Formula, Symmetry, System, Theory, Remark, E(+/0) - E_VBM [eV]
VCu3S4, P-43m, silicon atom occupying a vanadium lattice site, ML-HSE06 hybrid DFT, further charges may be stable, 0.07
NpSr4N5, I4, vanadium atom occupying a strontium lattice site, ML-HSE06 hybrid DFT, further charges may be stable, 1.78
WMg3O6, R-3, fluorine atom occupying an oxygen lattice site, ML-HSE06 hybrid DFT, further charges may be stable, 3.85
AlP2, P4_32_12, phosphorus-site vacancy, ML-DD-RSH-CAM, further charges may be stable, 1.15
In2GeS4, Pnma, arsenic atom occupying a sulfur lattice site, ML-r2SCAN with HSE06 band edges, further charges may be stable, 0.33
Li2CN2 (lithium carbodiimide), I4/mmm, magnesium atom occupying a lithium lattice site, ML-r2SCAN with HSE06 band edges, further charges may be stable, 4.10
W2ZnLa5SrO13Cl5, P-1, tungsten-site vacancy, ML-r2SCAN+rVV10 with HSE06 band edges, further charges may be stable, 1.29
Ga2SiGeO7, P2_1, arsenic atom occupying a silicon lattice site, ML-r2SCAN with HSE06 band edges, further charges may be stable, 3.91